Machine-learning estimates, not calculations

P63/mmc Co(0001) on R-3m YOF(0001)
functional: ML-predicted r2SCAN+rVV10
remark: this method failed a lab check: work of separation
ideal work of separation (W$_{sep}$): 0.47 J m⁻²

TiN(001) on Nb-ended Nb2AlC(0001) (211 MAX structure)
functional: ML-predicted r2SCAN+rVV10
remark: this method has passed no lab check, and failed one on pairs that react
separation work: 3 J m⁻²

Li(100) with an AcH$_2$(111) overlayer
functional: ML-predicted r2SCAN+rVV10
ideal work of separation (W$_{sep}$): 0.95 J m⁻²

Cu$_3$Au(111)–HfSi(111) interface
functional: ML-predicted r2SCAN+rVV10
remark: this method has passed no lab check, and failed one on pairs that react
separation work: 2.82 J m⁻²

cubic GeTe(100) with a SrTl(110) overlayer
functional: ML-predicted r2SCAN+rVV10
remark: this method failed a lab check: work of separation
ideal work of separation (W$_{sep}$): 1.12 J m⁻²

Pd(110) with a Re(10-10) overlayer
functional: ML-predicted r2SCAN+rVV10
ideal work of separation (W$_{sep}$): 4.36 J m⁻²

CuAlTe$_2$(103) with an Ag(100) overlayer
functional: ML-predicted r2SCAN+rVV10
remark: this method failed a lab check: work of separation
ideal work of separation (W$_{sep}$): 1.07 J m⁻²

ThP(100) with a Cr$_2$AlC(10-10) overlayer
functional: ML-predicted r2SCAN+rVV10
ideal work of separation (W$_{sep}$): 1.64 J m⁻²